Values estimated by a neural network for materials that may not exist

Calculations on Mg$_2$Sr$_2$GeSi (P4mm) with ML-HSE06 yield a predicted minimum direct band gap of 0.38 eV.
With ML-HSE06, we obtain for Np$_3$Cs$_4$Ge$_4$S$_{17}$ (C2/m) a predicted minimum direct band gap of 1.46 eV.
Calculations on RuSnLi$_4$O$_6$ (C2) with ML-r2SCAN yield a predicted minimum direct band gap of 0.40 eV.
With ML-r²SCAN+rVV10, we obtain for Ba2N2S (P63mc) a predicted minimum direct band gap of 0.67 eV.
With ML-HSE06, we obtain for CsNaB$_2$H$_8$ (P$\bar{6}$) a predicted minimum direct band gap of 7.28 eV.
With ML-HSE06, we obtain for magnesium tetraborate (Cc) a predicted minimum direct band gap of 8.86 eV.
With ML-GW (G0W0 from r²SCAN), we obtain for AsS$_2$ (C2) a predicted minimum direct band gap of 2.89 eV.
Calculations on Ba$_2$PI (R$\bar{3}$m) with ML-HSE06 yield a predicted minimum direct band gap of 1.98 eV.
With ML-HSE06, we obtain for Sn$_2$SrBaRb$_4$Te$_8$ (P2$_1$) a predicted minimum direct band gap of 1.86 eV.
With ML-HSEsol, we obtain for HgMg$_{15}$C$_8$ (F$\bar{4}$3m) a predicted minimum direct band gap of 1.20 eV.
Calculations on AgSr$_2$N (R$\bar{3}$m) with ML-HSE06 yield a predicted minimum direct band gap of 0.81 eV.
With ML-r²SCAN+rVV10, we obtain for Ag$_2$SrLi$_2$As$_2$ (R$\bar{3}$m) a predicted minimum direct band gap of 0.28 eV.
With ML-HSE06, we obtain for Nb$_3$HfPb$_3$TlO$_{13}$ (R3) a predicted minimum direct band gap of 3.40 eV.
With ML-HSE06, we obtain for ZnCdIn4Se8 (F-43m) a predicted minimum direct band gap of 1.05 eV.
Calculations on ZrRhBaO$_5$ (P2$_1$/c) with ML-r²SCAN+U yield a predicted minimum direct band gap of 0.44 eV.
With ML-r²SCAN+rVV10, we obtain for BaH$_4$P$_2$O$_6$ (P$\bar{1}$) a predicted minimum direct band gap of 6.76 eV.
Calculations on Ga$_2$CuSe$_3$I (Cm) with ML-HSE06 yield a predicted minimum direct band gap of 1.52 eV.
With ML-HSE06, we obtain for Ca2NiTe4O10Cl2 (P-1) a predicted minimum direct band gap of 4.44 eV.
With ML-HSE06, we obtain for NiRbKO$_2$ (Pbcn) a predicted minimum direct band gap of 3.98 eV.
With ML-HSEsol, we obtain for SbInO$_3$ (Pna2$_1$) a predicted minimum direct band gap of 3.84 eV.
With ML-r²SCAN+rVV10, we obtain for C$_{36}$H$_{30}$I$_2$MnSe$_2$P$_2$ (P1) a predicted minimum direct band gap of 1.99 eV.
Calculations on Y2Nb7Tl21S31 (P21) with ML-HSE06 yield a predicted minimum direct band gap of 2.60 eV.
Calculations on platinum dibromide (P6$_3$/mmc) with ML-HSE06 yield a predicted minimum direct band gap of 2.51 eV.
Calculations on C$_{22}$H$_{24}$N$_4$NiO$_8$ (P$\bar{1}$) with ML-HSE06 yield a predicted minimum direct band gap of 3.74 eV.
With ML-HSE06, we obtain for Ca$_2$GeS$_4$ (Pnma) a predicted minimum direct band gap of 3.81 eV.
With ML-r2SCAN, we obtain for PdTbFrO$_3$ (C2/m) (remark: 4f levels left out) a predicted minimum direct band gap of 1.16 eV.
Calculations on GaAlS$_3$ (P$\bar{6}$2c) with ML-HSE06 yield a predicted minimum direct band gap of 3.32 eV.
Calculations on TcCa$_2$LiN$_4$ (Pmn2$_1$) with ML-HSE06 yield a predicted minimum direct band gap of 3.26 eV.
With ML-GW (G0W0 from r²SCAN), we obtain for Cu3AlGeS5 (Cc) a predicted minimum direct band gap of 1.14 eV.
Calculations on neodymium carbodiimide (C2/m) with ML-r²SCANh (remark: 4f levels left out) yield a predicted minimum direct band gap of 3.62 eV.
Calculations on Cs3NbF8 (P63mc) with ML-r2SCAN yield a predicted minimum direct band gap of 3.41 eV.
With ML-HSE06, we obtain for WCs$_3$O$_3$F$_3$ (R3) a predicted minimum direct band gap of 6.09 eV.